An isolated Al impurity in hexagonal Zn (space group P63/mmc) was studied in ML-DFT-r2SCAN, where its enthalpy of solution from the pure element equals 0.1 eV. Within an ML model of a dielectric-dependent hybrid + spin-orbit coupling, AgTaO3/KNbO3 on Ba0.5Pb0.5TiO3(001) (remark: this method failed a lab check) is found to have a ΔE_v (first layer relative to the second layer) of 0.4 eV. A substitutional F impurity at the O site (FO) in tetragonal NdPaO4 (space group I41/amd) (under the most favorable growth conditions for the defect) was studied in ML-r²SCAN with HSE06 band edges (remark: further charges may be stable), where its E_form (E_F at midgap) equals -1.5 eV. orthorhombic RhGa3Si2 (space group Pbcn) was studied in ML-DFT-r2SCAN, where its α_V/3 at 300 K equals 12 ×10⁻⁶ K⁻¹. the interface of β-Al0.25In0.25Ga1.5O3 with β-Al1.5In0.25Ga0.25O3 (substrate: β-Al1.25Ga0.75O3(001)) was studied in an ML model of a dielectric-dependent hybrid + spin-orbit coupling (remark: this method failed a lab check), where its ΔE_v (first layer relative to the second layer) equals 0.3 eV. Within ML-r²SCAN+rVV10 with HSE06 band edges, the TeO2(101)/Ir(001) interface is found to have a Φ_Bn of 2.1 eV. hexagonal RbTlO2 (space group P63/mmc) was studied in ML-DFT-r2SCAN, where its modulus of rigidity (G) equals 33 GPa. LiO(10-12)/BaTe(100) was studied in ML-r²SCAN+rVV10 (remark: this method failed a lab check), where its work of separation W_sep equals 0.9 J m⁻².